Estimated by a model fitted to DFT

- P63/mmc Ta2GaC(0001) on Im-3m Cr(110): ML-predicted r²SCAN+rVV10 work of separation (WoS) 4.83 J/m²
- Pnma GeSe(100) on Pnma BaSi2O5(100): ML-predicted r²SCAN+rVV10 work of separation (WoS) 0.38 J/m²